# Predictions of a model fitted to DFT (not simulated directly)

With ML-DFT (r2SCAN), we obtain for orthorhombic WSi (space group #62) a phonon-limited resistivity at 300 K of 27.7 μΩ cm. Calculations on Ti3Mn2Al2P5Au3 (space group P3m1) with ML-DFT (PBEsol) yield a phonon-limited resistivity at 300 K of 73 μΩ cm. Calculations on YTa6V2Cd2Hg (space group Cmcm) with ML-DFT (r2SCAN) yield a phonon-limited resistivity at 300 K of 67 μΩ cm. Calculations on trigonal Sr2Al3Zn3Si2Au2 (space group #147) with ML-DFT (r2SCAN) yield a phonon-limited resistivity at 300 K of 22.4 μΩ cm.